According to an ML model of a learned potential, melt-quenched amorphous Si<sub>35.9</sub>Al<sub>1.5</sub>O<sub>39.4</sub>N<sub>23.1</sub> has a density of 2.61 g/cm³.
According to ML-r2SCAN+rVV10 with HSE06 band edges, rhombohedral Al<sub>2</sub>O<sub>3</sub> (01-12) deposited on RbHoSe<sub>2</sub> (10-14), lattice match 3 (remark: 4f levels left out) has a valence offset (film less substrate) of -2.97 eV.